Compound; Symmetry; Functional; ΔH_f (incl. SOC) [eV per atom]
BaPd6Ga2; P4/mmm; ML-r2SCAN meta-GGA; -0.5
MgTiAsO6; P-31c; ML-r2SCAN meta-GGA; -2.2
CePO4; P4/m; ML-r2SCAN meta-GGA; -3.2
Cs4Sr3Br10; I4/mmm; ML-r2SCAN+rVV10; -2.3
Ni2GeP; Fm-3m; ML-r2SCAN meta-GGA; -0.2
Se12H11I2HgNO3; P-1; ML-r2SCAN+rVV10; -0.3
Pd5Cu2Zn5; C2/m; ML-r2SCAN meta-GGA; -0.4
Ta18FeCo2Ni15; Immm; ML-r2SCAN meta-GGA; -0.2
Zr3Cu4Ga2; C2/m; ML-r2SCAN meta-GGA; -0.4
Ga2CrSbO8; Cmmm; ML-r2SCAN+U; -1.8
CuNi3Zn4; R-3m; ML-r2SCAN meta-GGA; -0.2
La2Al5Ir4; P1; ML-r2SCAN meta-GGA; -0.9
LiSmAs2; Cmcm; ML-r2SCAN meta-GGA; -1.2
Mg8ZnGa6; R-3m; ML-r2SCAN meta-GGA; -0.1
Ca5Si2As2PbSe8; P-4m2; ML-r2SCAN+rVV10; -1.4
MgMnFe4O8; R3m; ML-r2SCAN+U; -1.9